ML-r2SCAN gives an amorphous SiO2/HfO2 gate stack with 75% Tl–25% Sr oxide dipole layer (remark: a learned potential made the glass; this method failed a lab check; the HfO2 is largely crystalline) a threshold shift of -1.179 V.

ML-r2SCAN predicts that amorphous SiO2/HfO2 with an oxide layer of 75% Ta and 25% Nb (remark: a learned potential made the glass; this method failed a lab check; the HfO2 is largely crystalline) has a threshold shift of -0.207 V.

ML-r2SCAN predicts that amorphous SiO2/HfO2 with an oxide layer of 50% Pr and 50% W (remark: a learned potential made the glass; this method failed a lab check; the HfO2 is largely crystalline) has a threshold shift of -0.383 V.

ML-r2SCAN gives an amorphous SiO2/HfO2 gate stack with 50% Cs–50% Sr oxide dipole layer (remark: a learned potential made the glass; this method failed a lab check; the HfO2 is largely crystalline) a threshold shift of -1.793 V.

ML-r2SCAN gives an amorphous SiO2/HfO2 gate stack with 75% Rb–25% La oxide dipole layer (remark: a learned potential made the glass; this method failed a lab check; the HfO2 is largely crystalline) a threshold shift of -1.813 V.

ML-r2SCAN predicts that amorphous SiO2/HfO2 with an oxide layer of 75% Cs and 25% Ta (remark: a learned potential made the glass; this method failed a lab check; the HfO2 is largely crystalline) has a threshold shift of -1.679 V.

ML-r2SCAN gives SiO2/HfO2 (amorphous, dipole layer: Hg oxide, cation dose: 3.6×10¹⁴/cm²) (remark: a learned potential made the glass; this method failed a lab check; the HfO2 is largely crystalline) a threshold shift of -0.661 V.

ML-r2SCAN predicts that an amorphous SiO2/HfO2 gate stack with 50% In–50% Tm oxide dipole layer (remark: a learned potential made the glass; this method failed a lab check; the HfO2 is largely crystalline) has a threshold shift of -0.167 V.

ML-r2SCAN predicts that an amorphous SiO2/HfO2 gate stack with 50% B–50% V oxide dipole layer (remark: a learned potential made the glass; this method failed a lab check; the HfO2 is largely crystalline) has a threshold shift of -0.195 V.

ML-r2SCAN gives an amorphous SiO2/HfO2 gate stack with 75% Na–25% P oxide dipole layer (remark: a learned potential made the glass; this method failed a lab check; the HfO2 is largely crystalline) a threshold shift of -1.279 V.

ML-r2SCAN predicts that amorphous SiO2/HfO2 with an oxide layer of 75% Nb and 25% La (remark: a learned potential made the glass; this method failed a lab check; the HfO2 is largely crystalline) has a threshold shift of -0.280 V.

ML-r2SCAN gives amorphous SiO2/HfO2 with an oxide layer of 75% Th and 25% Nb (remark: a learned potential made the glass; this method failed a lab check; the HfO2 is largely crystalline) a threshold shift of -0.289 V.

ML-r2SCAN predicts that an amorphous SiO2/HfO2 gate stack with 50% Li–50% Nd oxide dipole layer (remark: a learned potential made the glass; this method failed a lab check; the HfO2 is largely crystalline) has a threshold shift of -0.734 V.

ML-r2SCAN predicts that an amorphous SiO2/HfO2 gate stack with 50% Gd–50% W oxide dipole layer (remark: a learned potential made the glass; this method failed a lab check; the HfO2 is largely crystalline) has a threshold shift of -0.251 V.

ML-r2SCAN gives an amorphous SiO2/HfO2 gate stack with 50% Gd–50% Sc oxide dipole layer (remark: a learned potential made the glass; this method failed a lab check; the HfO2 is largely crystalline) a threshold shift of -0.297 V.

ML-r2SCAN predicts that an amorphous SiO2/HfO2 gate stack with 75% In–25% Ag oxide dipole layer (remark: a learned potential made the glass; this method failed a lab check; the HfO2 is largely crystalline) has a threshold shift of -0.479 V.

ML-r2SCAN predicts that amorphous SiO2/HfO2 with an oxide layer of 75% Nb and 25% Tl (remark: a learned potential made the glass; this method failed a lab check; the HfO2 is largely crystalline) has a threshold shift of -0.426 V.

ML-r2SCAN predicts that an amorphous SiO2/HfO2 gate stack with 50% Ca–50% Eu oxide dipole layer (remark: a learned potential made the glass; this method failed a lab check; the HfO2 is largely crystalline) has a threshold shift of -0.663 V.

ML-r2SCAN predicts that amorphous SiO2/HfO2 with an oxide layer of 50% Ca and 50% Tm (remark: a learned potential made the glass; this method failed a lab check; the HfO2 is largely crystalline) has a threshold shift of -0.597 V.

ML-r2SCAN gives an amorphous SiO2/HfO2 gate stack with 50% Ac–50% Al oxide dipole layer (remark: a learned potential made the glass; this method failed a lab check; the HfO2 is largely crystalline) a threshold shift of -0.337 V.

ML-r2SCAN gives an amorphous SiO2/HfO2 gate stack with 75% Tm–25% Ce oxide dipole layer (remark: a learned potential made the glass; this method failed a lab check; the HfO2 is largely crystalline) a threshold shift of -0.341 V.

ML-r2SCAN gives an amorphous SiO2/HfO2 gate stack with 75% Li–25% Y oxide dipole layer (remark: a learned potential made the glass; this method failed a lab check; the HfO2 is largely crystalline) a threshold shift of -0.757 V.

ML-r2SCAN predicts that an amorphous SiO2/HfO2 gate stack with 75% Tb–25% Sm oxide dipole layer (remark: a learned potential made the glass; this method failed a lab check; the HfO2 is largely crystalline) has a threshold shift of -0.436 V.

ML-r2SCAN gives an amorphous SiO2/HfO2 gate stack with 75% Pb–25% K oxide dipole layer (remark: a learned potential made the glass; this method failed a lab check; the HfO2 is largely crystalline) a threshold shift of -1.257 V.

ML-r2SCAN predicts that an amorphous SiO2/HfO2 gate stack with 75% Tc–25% Ti oxide dipole layer (remark: a learned potential made the glass; this method failed a lab check; the HfO2 is largely crystalline) has a threshold shift of -0.175 V.

ML-r2SCAN gives amorphous SiO2/HfO2 with an oxide layer of 50% Ga and 50% Li (remark: a learned potential made the glass; this method failed a lab check; the HfO2 is largely crystalline) a threshold shift of -0.529 V.

ML-r2SCAN gives an amorphous SiO2/HfO2 gate stack with 50% Ga–50% In oxide dipole layer (remark: a learned potential made the glass; this method failed a lab check; the HfO2 is largely crystalline) a threshold shift of -0.037 V.

ML-r2SCAN predicts that an amorphous SiO2/HfO2 gate stack with 75% Ce–25% Mo oxide dipole layer (remark: a learned potential made the glass; this method failed a lab check; the HfO2 is largely crystalline) has a threshold shift of -0.474 V.

ML-r2SCAN predicts that an amorphous SiO2/HfO2 gate stack with 50% Mg–50% Pm oxide dipole layer (remark: a learned potential made the glass; this method failed a lab check; the HfO2 is largely crystalline) has a threshold shift of -0.460 V.

ML-r2SCAN predicts that an amorphous SiO2/HfO2 gate stack with 75% Eu–25% Mo oxide dipole layer (remark: a learned potential made the glass; this method failed a lab check; the HfO2 is largely crystalline) has a threshold shift of -0.334 V.

ML-r2SCAN predicts that an amorphous SiO2/HfO2 gate stack with 75% Cs–25% Be oxide dipole layer (remark: a learned potential made the glass; this method failed a lab check; the HfO2 is largely crystalline) has a threshold shift of -1.914 V.

ML-r2SCAN gives amorphous SiO2/HfO2 with an oxide layer of 50% Mg and 50% Th (remark: a learned potential made the glass; this method failed a lab check; the HfO2 is largely crystalline) a threshold shift of -0.342 V.